Properties predicted by machine learning.

We ran ML-r2SCAN on Ag2Se in P4/nmm and found that its shear modulus of elasticity is 11 GPa.

When B₁₇Co₆₆P₈Si₉ metallic glass is calculated with ML-r2SCAN (remark: a learned potential made the glass; the modulus is about 15% above a fully relaxed glass's), the elastic modulus is 186 GPa.

We ran ML-HSE06 on the (221̄) surface of monoclinic SrBe₂P₂ in Cm (from the bulk band edges) and found that its ionisation energy is 4.2 eV.

We ran ML-HSE06 on cubic HfPo₃O₈ in Ia3̄ and found that its high-frequency relative permittivity is 5.2.

When orthorhombic La₆MgIn₅ in Cmmm is calculated with ML-r2SCAN, the incompressibility is 47 GPa.

When C15 GdRh₂ is calculated with ML-r2SCAN, the predicted band gap E_g is 0.0 eV.

We ran ML-r²SCANh on triclinic Hf₄WMo₇O₃₂ in P1 and found that its formation energy per atom is -2.6 eV per atom.

When tetragonal CuIn₃As₂Se₂ in P4̄m2 (for T = 300 K) is calculated with ML-r2SCAN, the lattice thermal conductivity κ_pure of isotopically pure material is 8 W m-1 K-1.

When monoclinic ZnAg₂TiF₈ in P2/m is calculated with ML-r2SCAN, the effective mass of holes is 8 m₀.

We ran ML-r²SCAN, quasi-harmonic to first order on trigonal Y₂BO₃N in P3m1 and found that its r²SCAN orientation-averaged coefficient of linear thermal expansion at 300 K is 6 ppm/°C.

We ran ML-r²SCAN+rVV10 on amorphous C93H7 at 1.898 g/cm³ (remark: a learned potential made the glass) and found that its formation energy E_f is 0.5 eV per atom.

When the Cd₀.₁₈₇₅Mg₀.₈₁₂₅S₀.₆₈₇₅Te₀.₃₁₂₅/In₀.₈₇₅Al₀.₁₂₅As₀.₁₈₇₅P₀.₈₁₂₅ heterojunction, pseudomorphic on InP(001) is calculated with ML-HSE06 with spin–orbit coupling (remark: this method failed a lab check), the valence-band offset (Cd₀.₁₈₇₅Mg₀.₈₁₂₅S₀.₆₈₇₅Te₀.₃₁₂₅ minus In₀.₈₇₅Al₀.₁₂₅As₀.₁₈₇₅P₀.₈₁₂₅) is -0.5 eV.